Machine-learning estimates, not calculations

Calculations on Li (110) (Im3̄m)/MoO₂ (100) (P4₂/mnm) with surrogate r²SCAN+rVV10 yield a work of separation of 2.35 J/m².
With surrogate r²SCAN+rVV10, we obtain for Nb₅Ge₃ (110) (I4/mcm)/Co₂FeAl (111) (Fm3̄m) a work of separation of 4.51 J/m².
With surrogate r²SCAN+rVV10, we obtain for MoO₂ (010) (P2₁/c)/MgPd (110) (Pm3̄m) a work of separation of 1.74 J/m².
Calculations on TbZn (110) (Pm3̄m)/ZrH₂ (101) (I4/mmm) with surrogate r²SCAN+rVV10 yield a work of separation of 2.05 J/m².
With surrogate r²SCAN+rVV10, we obtain for Pt₂Te₃ (0001) (R3̄m)/Bi (011̄5) (R3̄m) a work of separation of 0.34 J/m².
With surrogate r²SCAN+rVV10, we obtain for HfSi (210) (Pnma)/Nb₃Se₄ (101̄0) (P6₃/m) a work of separation of 1.48 J/m².
Calculations on the TiO₂ (001) (anatase structure)/Hf (0001) interface with surrogate r²SCAN+rVV10 (remark: this method failed a lab check: a work of adhesion's change between two substrates) yield a work of separation of 2.75 J/m².
Calculations on NiAl (110) (Pm3̄m)/Au₂O₃ (110) (Fdd2) with surrogate r²SCAN+rVV10 (remark: this method failed a lab check: work of separation) yield a work of separation of 5.23 J/m².
With surrogate r²SCAN+rVV10, we obtain for Ti₉Se₂ (010) (Pbam)/KCl (100) (Fm3̄m) (remark: this method failed a lab check: work of separation) a work of separation of 0.44 J/m².
With surrogate r²SCAN+rVV10, we obtain for Zr₅Te₄ (110) (I4/m)/SrHg (100) (Pm3̄m) a work of separation of 1.05 J/m².
Calculations on LiPd (101̄1) (P6̄m2)/Nb₄N₅ (100) (I4/m) with surrogate r²SCAN+rVV10 yield a work of separation of 2.01 J/m².
Calculations on Ni₂In₃ (011̄1) (P3̄m1)/TiNb₃O₆ (101̄1) (R3̄) with surrogate r²SCAN+rVV10 (remark: this method failed a lab check: work of separation) yield a work of separation of 0.89 J/m².
Calculations on AuSn₄ (001) (Ccce)/Nb (110) (Im3̄m) with surrogate r²SCAN+rVV10 yield a work of separation of 2.77 J/m².
Calculations on TiC (100) (Fm3̄m)/CoGa (110) (Pm3̄m) with surrogate r²SCAN+rVV10 yield a work of separation of 2.41 J/m².
Calculations on W (100) (Pm3̄n)/Ni₂Si (001) (Pnma) with surrogate r²SCAN+rVV10 yield a work of separation of 5.12 J/m².
Calculations on I4/mcm Mo2B(211) on Fm-3m Al(100) with surrogate r²SCAN+rVV10 yield a work of separation of 3.78 J/m².